Within ML-DFT-r2SCAN, Mg4Co4Cu2Pt in Immm is found to have an elastic constant (C11) of 189 GPa.
Li2Mn3HgH4NCl6 in P-1 was studied in ML-r²SCAN+rVV10, where its elastic constant (C11) equals 52 GPa.
Within ML-DFT-r2SCAN, Sr4In3Ag in Pmm2 is found to have an elastic constant (C11) of 40 GPa.
RaMn4O8 in I41/amd was studied in ML-r²SCAN+U, where its elastic constant (C11) equals 239 GPa.
Within ML-r²SCAN+rVV10, AgCoB2Se4 in I-4 is found to have an elastic constant (C11) of 125 GPa.
Within ML-r²SCAN and HSE06, TbY3O6 in P1 is found to have an elastic constant (C11) of 241 GPa.
Within ML-r²SCAN+rVV10, Tl2BaSnSe4 in P-421c is found to have an elastic constant (C11) of 48 GPa.
Within ML-DFT-r2SCAN, V3ZnCrGeC2 in P3m1 is found to have an elastic constant (C11) of 308 GPa.